Machine-learning estimates, not calculations

ML-estimated HSE predicts that a Sn–F defect pair (Sn(Si)–Fᵢ) in zinc-blende SiGe (alloy with ordered site occupancy) (remark: shallow levels aren't counted) has an E(+/-) - E_VBM of 0.34 eV.
ML-HSE predicts that a vacancy–Cu defect pair (V(O)–Cuᵢ) in hafnia (HfO₂) in Pca2₁ has a binding energy for (V(O)-Cuᵢ) (q = +1) from V(O) (q = 0) + Cuᵢ (q = +1) (positive means attraction) of 1.46 eV.
estimated HSE gives a Mg–Mn defect pair (Mg(Zn)–Mnᵢ) in wurtzite zinc(II) oxide in P6₃mc a binding energy for (Mg(Zn)-Mnᵢ) (q = +4) from Mg(Zn) (q = 0) + Mnᵢ (q = +4) (positive means attraction) of -0.09 eV.
ML-HSE gives a W–Zn defect pair (W(Ga)–Zn(Ga)) in wurtzite gallium(III) nitride in P6₃mc a binding energy for (W(Ga)-Zn(Ga)) (q = 0) from W(Ga) (q = +1) + Zn(Ga) (q = -1) (positive means attraction) of 0.58 eV.
ML-predicted r²SCAN predicts that interstitial As (Asᵢ) diffusion in indium(III) oxide (In₂O₃) in Ia3̄ (bixbyite, q = +1) has a migration barrier of 1.24 eV.
ML-predicted HSE gives a Cd–S defect pair (Cd(Be)–S(O)) in bromellite (beryllia) a binding energy for (Cd(Be)-S(O)) (q = +3) from Cd(Be) (q = +1) + S(O) (q = +2) (positive means attraction) of 0.05 eV.
ML-HSE predicts that Ag migration by the interstitial mechanism in HfZrO4 in Pc (ordered ferroelectric, charge 0) has a migration barrier of 1.18 eV.
ML-predicted HSE predicts that an In–H defect pair (In(W)–Hᵢ) in 2H-tungsten disulphide in P6₃/mmc has a binding energy for Fermi energy at the valence band edge (positive means attraction) of 0.83 eV.